Surrogate-model predictions for known or invented materials (not simulated directly)

[ML-r2SCAN] cubic gadolinium fluoride [Fm-3m], (331) slab, from the bulk band edges: ionization potential = 9.13 eV
[ML-r2SCAN] LiVSe2 [C2/m], (20-1) surface: work function = 4.39 eV
[ML-r2SCAN] tetragonal AgBAl4S8 [P-42m]: electronic permittivity = 4.93
[ML-RPBE] cubic Fe3Be [Fm-3m], (110) slab: adsorption energy of H by RPBE = -0.61 eV